Surrogate-model predictions for real and hypothetical materials (not simulated directly)

crystal & method & remark & Φm,eff [eV] \\
\hline
crystalline NbVN2 deposited on a-Al2O3, interfacial oxygen 4.5 nm⁻² & ML-r2SCAN meta-GGA & a learned potential made the glass; this method failed a lab check & 5.4 \\
Zr on amorphous ZrO2 & ML-r2SCAN meta-GGA & a learned potential made the glass; this method failed a lab check & 3.7 \\
Ir3Al deposited on a-Al2O3, interfacial oxygen 2 nm⁻² & ML-r2SCAN meta-GGA & a learned potential made the glass; this method failed a lab check & 4.9 \\
Y3Al on amorphous Al2O3 & ML-r2SCAN meta-GGA & a learned potential made the glass; this method failed a lab check & 3.4 \\
Al3Cu on amorphous HfO2 with 4.5 O/nm² between them & ML-r2SCAN meta-GGA & a learned potential made the glass; this method failed a lab check & 3.5 \\
InNi deposited on a-SiO2 & ML-r2SCAN meta-GGA & a learned potential made the glass; this method failed a lab check & 4.1 \\
crystalline Ta3YN4 on amorphous SiO2 & ML-r2SCAN meta-GGA & a learned potential made the glass; this method failed a lab check & 3.7 \\
LuMo deposited on a-HfO2, interfacial oxygen 7 nm⁻² & ML-r2SCAN meta-GGA & a learned potential made the glass; this method failed a lab check & 3.4 \\
Au3Zr deposited on a-Al2O3 & ML-r2SCAN meta-GGA & a learned potential made the glass; this method failed a lab check & 4.3 \\
SrW on amorphous HfSiO4 & ML-r2SCAN meta-GGA & a learned potential made the glass; this method failed a lab check & 3.7 \\
Ca3Pt on amorphous ZrO2 with 4.5 O/nm² between them & ML-r2SCAN meta-GGA & a learned potential made the glass; this method failed a lab check & 3.5 \\
GaLa deposited on a-Al2O3 & ML-r2SCAN meta-GGA & a learned potential made the glass; this method failed a lab check & 3.3 \\
WSi deposited on a-HfO2, interfacial oxygen 7 nm⁻² & ML-r2SCAN meta-GGA & a learned potential made the glass; this method failed a lab check & 4.2 \\
Nb3Al deposited on a-SiO2 & ML-r2SCAN meta-GGA & a learned potential made the glass; this method failed a lab check & 4.0 \\
crystalline Mo3ZrN4 deposited on a-Al2O3, interfacial oxygen 7 nm⁻² & ML-r2SCAN meta-GGA & a learned potential made the glass; this method failed a lab check & 5.4 \\
Pd3Cu deposited on a-Al2O3 & ML-r2SCAN meta-GGA & a learned potential made the glass; this method failed a lab check & 4.9 \\